# Approximate values from a learned model for possibly hypothetical materials (not calculations)

With ML-r2SCAN, we obtain for Y2Mg3Pd4 (space group P-3m1) an ωp,max of 5.22 eV.
With ML-r2SCAN, we obtain for Ag3In2Se4 (space group C2/c) an ωp,max of 2.84 eV.